Surrogate-model predictions

Formula; Theory; Remark; Result
orthorhombic Bi2Al4O9 (001)/tetragonal La2O2Te (102) interface; estimated r2SCAN+rVV10; -; work of interfacial separation 0.77 J/m²
hexagonal Ti2AlC (0001)/hexagonal Ni3N (10-11) interface; estimated r2SCAN+rVV10; -; work of interfacial separation 4.73 J/m²
tetragonal TaO2 (110)/rhombohedral RbErS2 (0001) interface; estimated r2SCAN+rVV10; this method failed a lab check: work of separation; work of interfacial separation 0.3 J/m²
hexagonal ThNi2 (0001)/cubic GaN (111)A interface; estimated r2SCAN+rVV10; this method failed a lab check: work of separation; work of interfacial separation 4.2 J/m²
TaC (001)/Al (001) interface; estimated r2SCAN+rVV10; this method has passed no lab check, and failed one on pairs that react; work of separation (WoS) 1.73 J/m²
rhombohedral RbDyO2 (0001)/orthorhombic Pb3O4 (110) interface; estimated r2SCAN+rVV10; -; work of interfacial separation 0.71 J/m²
orthorhombic ScGe2 (021)/cubic K2Se (110) interface; estimated r2SCAN+rVV10; this method failed a lab check: work of separation; work of interfacial separation 0.61 J/m²
cubic Rh (111)/rhombohedral KBrO3 (11-20) interface; estimated r2SCAN+rVV10; this method failed a lab check: work of separation; work of interfacial separation 0.79 J/m²